Estimated by a model fitted to DFT

| Compound | System | Method | Binding energy (positive if they attract) (Re_Si(+2) + Sn_Si(0) → Re_Si–Sn_Si(+2)) [eV] |
|---|---|---|---|
| alpha-quartz SiO2 | Re on Si's site next to Sn on Si's site | estimated HSE06 | 0.17 |